Surrogate-model predictions

When substitutional Nb on the B site as a nearest neighbour of a single F interstitial in bulk hexagonal BN is calculated with ML-HSE06, the charge-neutral pair binding energy is 4.23 eV.